Estimates for ideal, clean interfaces

- R-3m KPrTe2(10-14) on Cmc21 Si2N2O(010): ML-estimated r²SCAN+rVV10 work of separation 1.5 J/m²